Estimated by a model fitted to DFT

A hydrogen interstitial next to a zirconium-for-hafnium substitution in o-hafnia (Pca21) was studied in ML-HSE06 hybrid DFT, where its binding energy of the complex for neutral pair from neutral constituents (positive = bound) equals 0.1 eV.